Machine-learning estimates, not calculations

With ML-predicted HSE06, we obtain for Ba on Zr's site next to P on O's site in monoclinic ZrO2 a binding energy (positive if they attract) (Ba_Zr(0) + P_O(+5) → Ba_Zr–P_O(+5)) of 3.67 eV.
Calculations on a nearest-neighbor pair of a P_C substitution and gallium in place of one carbon atom in 4H-SiC with ML-predicted HSE06 (remark: shallow levels aren't counted) yield a transition level above valence band (+1/0) of 0.94 eV.
With surrogate HSE06, we obtain for a nearest-neighbor pair of a W_Hf substitution and a Ca_Hf substitution in polar orthorhombic HfO2 a binding energy (positive if they attract) (Fermi level at mid-gap) of 0.93 eV.
Calculations on a nearest-neighbor pair of substitutional Y on the Al sublattice and Sr at an Al site in θ-Al2O3 with ML-HSE06 yield a binding energy when E_F lies at mid-gap of 0.09 eV.
With ML-estimated HSE06, we obtain for palladium in place of one silicon atom paired with a chromium interstitial in diamond cubic Si (Fd-3m) (remark: shallow levels aren't counted) a +1/0 thermodynamic level (from VBM) of 0.36 eV.